Formula, Symmetry, Case, Functional, Remark, Result
Na2MnGeS4, #121, -, ML-r²SCAN+rVV10, without LO-TO splitting, top zone-centre optical mode 382 cm^-1
Zr2Ta3Ga, #166, -, ML-r²SCAN, -, rigidity modulus 54 GPa
amorphous Sb31Ag17Se52, -, -, ML-r²SCAN with HSE06's shift, a learned potential made the glass; this method failed a lab check, predicted Tauc optical gap 1.09 eV
TaO2(100)/cubic C(100) stack, -, -, ML-r²SCAN+rVV10 with HSE06 band edges, this method failed a lab check, electron injection barrier 4.36 eV
Sr2LaO4, #8, at 300 K, ML-r²SCAN, -, lattice thermal conductivity κ_pure of isotopically pure material 3.11 W/(m K)
"PbSn0.25Zr0.75O3/SrTi0.25Sn0.75O3 heterojunction, (001) orientation, at the in-plane lattice constant of Ba0.5Pb0.5TiO3", -, -, an ML model of a dielectric-dependent hybrid + spin-orbit coupling, this method failed a lab check, valence band offset of PbZr0.75Sn0.25O3 with respect to SrSn0.75Ti0.25O3 1.18 eV
amorphous SiO2/HfO2 with an oxide layer of 75% Sn and 25% Nb, -, -, ML-r²SCAN, a learned potential made the glass; this method failed a lab check; the HfO2 is largely crystalline, Vth change -0.092 V
CaHgSnS4, #34, -, ML-r²SCAN+rVV10, -, average electron effective mass 0.35 m₀
CrGa15Sn8Te8, #5, -, ML-r²SCAN+rVV10, -, K0 47.0 GPa
Hf(SeO4)2, P1, -, ML-r²SCAN+rVV10, -, predicted electronic band gap 4.27 eV
CaTaPO6, P-31c, at 300 K, ML-r²SCAN, -, lattice thermal conductivity κ_pure of isotopically pure material 5.6 W/(m K)
"melt-quenched amorphous MgSiON (32.3 at.% Mg, 15.9 at.% Si, 26.9 at.% O and 24.8 at.% N)", -, -, ML-r²SCAN with HSE06's shift, a learned potential made the glass; this method failed a lab check, predicted Tauc optical gap 3.98 eV
Ag3TcF7, Cm, "(20-1) surface, from the bulk band edges", ML-HSE, -, ionisation energy 7.70 eV
"melt-quenched amorphous B0.792N0.208:H (23 at.% H, 2.455 g/cm3)", -, -, ML-r²SCAN+rVV10, a learned potential made the glass, energy of formation -0.14 eV atom⁻¹
CdZnTe2(110)–MnSi interface, -, -, ML-r²SCAN, -, interfacial energy γ 2.17 J m⁻²
Bi2Cd3O6 (101) surface, #2, from the bulk band edges, ML-HSE, -, ionisation energy 5.89 eV
Mn3Be2Zn22O30, #95, -, ML-r²SCAN+U, -, average electron effective mass 3.4 m₀
NaTl2PuF6, C2/m, -, ML-r²SCAN+U, -, predicted electronic band gap 1.20 eV
film of Bi(01-12) on Mg3NF3(100), -, -, ML-r²SCAN+rVV10, this method failed a lab check, ideal work of separation (W_sep) 0.42 J m⁻²
Mg2Be16As6Te9, #22, -, ML-r²SCAN, -, clamped-ion permittivity ε∞ computed with the r2SCAN functional 7.52
Nb2O5, #12, Rh-on-Nb substitution, "an ML model of the study of a defect (r²SCAN+rVV10, against HSE06's band edges)", further charges may be stable, "E_form (mid-gap Fermi level, growth conditions favoring the defect) 1.64 eV"
MgGa2GeN4, Pmn21, -, ML-r²SCAN+rVV10, -, rigidity modulus 102 GPa
Li2Ga2Ag4As2S11, I-42m, -, ML-r²SCAN+rVV10, -, "average lattice thermal conductivity κL at 300 K without isotope scattering (Boltzmann transport equation, r2SCAN) 0.59 W/(m K)"
Hf4O (010) surface, #64, -, an ML model of the study of adsorption in HSE06+D4 (starting from r²SCAN's structures), -, HSE06-D4 Ead of S -3.88 eV